Neither calculated nor measured, every value below is a machine-learned model's estimate of what the named method would find. Some random noise has been added.

Turning to a monovacancy with three Ga substituted in its first shell in α-Ge after capturing an extra manganese atom between lattice sites (remark: all defects neutral), the ML-HSE06 interstitial-to-cluster binding energy amounts to about 2.9 eV.
The value we adopt for the ML-HSE06 binding energy of the complex for neutral pair from neutral constituents (energy released on pairing) of the zinc–scandium complex (Znᵢ–Scᵢ) in elemental silicon is 1.0 eV.
What does ML-HSE06 give for the binding energy (neutral pair from neutral constituents, positive if bound) of the Pd–F complex (Pd_{Si}–F_{i}) in zinc-blende Si0.5Ge0.5 (atomically ordered alloy)? 0.98 eV.
Evaluating the interstitial trapping energy for a vacancy with two Te on neighbouring lattice sites in diamond-cubic Ge (Fd-3m) after capturing an extra zirconium atom between lattice sites (remark: all defects neutral) with ML-HSE06 gives about 2.36 eV.
ML-HSE06 | an extra vanadium atom between lattice sites added to a vacancy with two Be on neighbouring lattice sites in Ge | interstitial trapping energy (energy before capture minus energy after, neutral charge states throughout) | 2.81 eV
In the case of an interstitial nitrogen atom adjacent to substitutional gallium in Si, the association energy (neutral pair from neutral constituents, positive if bound) from ML-HSE06 is 1.5 eV.
The ML-HSE06 prediction for the sequential binding energy (energy with which the preformed neutral cluster holds one further neutral interstitial) of a single tantalum interstitial added to the vacancy-dopant cluster SbV in Si (elemental silicon) is 3.13 eV.
For the interstitial trapping energy (energy before capture minus energy after, neutral charge states throughout) for the complex formed when interstitial chlorine joins the B3V cluster in Si, the ML-HSE06 value is 4.92 eV.
Turning to α-Ge containing interstitial tantalum attached to the CV cluster (remark: all defects neutral), the ML-HSE06 stepwise interstitial binding energy amounts to 4.8 eV.
Note that the ML-HSE06 total binding energy (energy released on assembling the neutral cluster from isolated neutral defects) for the vacancy-dopant cluster Ga2B2V in Si-I is 3.8 eV.
Next is a defect pair of a sodium substitutional and silver in an interstitial position in diamond cubic elemental silicon, where ML-HSE06 puts the binding energy E$_{b}$ (isolated defects minus complex) for neutral defects at about 2.7 eV.
If you need the pairing energy for neutral pair from neutral constituents (energy released on pairing) for B on Ge's site next to F on Ge's site in diamond-cubic Ge (Fd-3m), ML-HSE06 gives 0.40 eV.
The binding energy Eb (isolated defects minus complex) for neutral pair from neutral constituents that ML-HSE06 assigns to the (Ru_Ge + W_i) complex in diamond-cubic germanium (Fd-3m) is 1.8 eV.
If ML-HSE06 is used for the Re_Si–Ag_Ge center in zinc-blende SiGe (F-43m, No. 216, chemically ordered alloy), the resulting binding energy (positive if they attract) (between neutral defects) is about 1.07 eV.
What does ML-HSE06 give for the pair binding energy for neutral defects (energy released on pairing) of a Si monovacancy neighboring Li replacing Si (V(Si)–Li(Si)) in zinc-blende SiGe (alloy with ordered site occupancy)? 1.7 eV.
Applied to Ru on Ge's site next to interstitial Cr in zinc-blende SiGe (F-43m, an ordered alloy), ML-HSE06 gives the E_b (neutral defects, positive if bound) as 1.6 eV.
